Estimates, from a fitted model

ML-estimated mean atomic volume [Å³]:
GaIrW2 intermetallic = 14.84
Ho3RuO7 (holmium ruthenium oxide) = 12.56
YbAl8B2 (ytterbium aluminum boride) = 15.91
Rb3CuSnO4 (rubidium copper tin oxide) = 20.6
CuC6N3BrO2 = 16.97
AsH9SnC3Cl2 = 13.21
CsYbTe2 (cesium ytterbium telluride) = 38.0
Si2Mo2Pd = 14.17
ZrTa2 intermetallic = 20.0
CsSbIF3 = 26.6
Ga3Si5 = 18.57
K3B2P3O12 = 12.88
monoclinic Eu2MoO6 (europium molybdenum oxide) (C2/c) = 13.14
RbErF4 (rubidium erbium fluoride) = 16.92
KMnC3S3N3 = 20.1
LiGeBiO4 = 13.42
Sc12Nd intermetallic = 25.6
MnH7C6N2ClO3 = 11.33
Ce3Zn2P6 (cerium zinc phosphide) = 21.3
TiMnCo2O6 = 10.03
GdWC2 (gadolinium tungsten carbide) = 13.20
cubic K2NaVF6 (potassium sodium vanadium fluoride) (Fm-3m) = 14.39
Sr2La0.8Y0.2RuO6 = 14.19
Nd(GaO2)3 = 12.08
Mg0.6Cu0.4NiF4 = 11.06
AlP3N3O3Cl6 = 21.9
monoclinic Bi5Br8 (bismuth bromide) (C2/m) = 34.2
LiPWO6 = 11.52
Ca5YGe2B3O15 = 12.01
MgZn3V4O12 (magnesium zinc vanadium oxide) = 11.71
Ba3YbIr2O9 = 14.44
Rb5Pt2Ni = 38.8